A fitted model's guesses:

- MgCdBr₄ (I4₁/a): ML-r2SCAN+rVV10 shifted to the HSE06 gap zero-frequency electronic birefringence Δn(0) 0.0136
- Rb₂SiBr₂S₂ (C2/m): ML-r2SCAN+rVV10 total magnetic moment per atom 0.000 μB/atom
- AgInSe₂(110)/Ag₂ZnSiO₄(010) junction: ML-r2SCAN+rVV10 interfacial dipole energy 0.02 eV
- Mo₃Ir₂O₁₅F₅ (P4mm): ML-r2SCAN+rVV10 total magnetic moment per atom 0.001 μB/atom
- LiMgPaSe₄ (Imma): ML-r2SCAN + SOC linear-in-k valence-band spin-splitting parameter 0.0000 eV Å
- ZrFe2Ga8 (Pmmn): ML-r2SCAN meta-GGA elastic constant C66 64.1 GPa
- Ti₂Cu₃Si₂Sn₃Bi₈ (P3̄m1): ML-r2SCAN meta-GGA minimum plasma frequency 1.99 eV
- NaCo2W2O10H3 (C2/m): ML-r2SCAN+U A^U 0.56
- La₄Y₈PdAu₂Se₉ (Cm): ML-r2SCAN+rVV10 interband part of Im ε(ω) at a photon energy of 0.5 eV 53
- ScZr2Rh3 (P4/mmm): ML-r2SCAN meta-GGA visible light transmittance of a 10 nm film 42.9 %
- HfZr₂F₁₂ (C2/m): ML-r2SCAN meta-GGA dE_g/dP 32 meV/GPa
- Cu₂RhAl₃ (P4/mmm): ML-r2SCAN meta-GGA solar energy absorption of an opaque layer 35.5 %
- In₂N (P2₁2₁2): ML-r2SCAN meta-GGA D(EF) 0.178 per eV per atom
- Li₂PbGeBr₆ (R3): ML-r2SCAN shifted to the HSE06 gap + SOC direct absorption onset at α = 1 μm⁻¹ 3.09 eV
- Fd-3m NdMg2(111) on Pna21 ZnGeN2(010): ML-r2SCAN+rVV10 with HSE06 band edges (remark: this method failed a lab check; 4f levels left out) p-type Schottky barrier 2.33 eV
- molybdenum triboride (R3̄m): ML-r2SCAN+rVV10 F_vib including zero-point energy at 600 K 40 meV atom⁻¹